Learned estimates of DFT results for known or invented materials (not calculations)

We ran ML-r2SCAN+U shifted to the HSE06 gap on MoO6Sb2 (P4_2/mnm, No. 136) and found that its onset of direct absorption at 1 per μm is 0.98 eV. We ran ML-r2SCAN+rVV10 shifted to the HSE06 gap on C24H36N10Ni (P-1, No. 2) and found that its onset of direct absorption at 1 per μm is 3.94 eV. We ran ML-r2SCAN shifted to the HSE06 gap on Bi2Li3S6Y (C2/m, No. 12) and found that its onset of direct absorption at 1 per μm is 3.14 eV. We ran ML-r2SCAN shifted to the HSE06 gap on BiCuO2 (P6_3/mmc, No. 194) and found that its onset of direct absorption at 1 per μm is 3.04 eV. We ran ML-r2SCAN shifted to the HSE06 gap on LuNO2Si (P4_2/mnm, No. 136) and found that its onset of direct absorption at 1 per μm is 5.45 eV. When CaO12Ti4Zn3 (Im-3, No. 204) is calculated with ML-r2SCAN+U shifted to the HSE06 gap, the onset of direct absorption at 1 per μm is 3.87 eV. We ran ML-r2SCAN shifted to the HSE06 gap + spin-orbit coupling on Cl4HoSe4Y3 (Pmmn, No. 59) and found that its onset of direct absorption at 1 per μm is 3.08 eV. When AgBi2FSe3 (P2_1/m, No. 11) is calculated with ML-r2SCAN shifted to the HSE06 gap, the onset of direct absorption at 1 per μm is 1.56 eV.